Machine-learning estimates, not calculations

P6/mmm TaB2(10-12) on R-3m KDyS2(10-11) / surrogate r2SCAN+rVV10 (remark: this method failed a lab check: work of separation) / work of separation: 1.45 J/m²
Cmcm TiSi2(010) on Fm-3m HfC(100) / surrogate r2SCAN+rVV10 / work of separation: 2.63 J/m²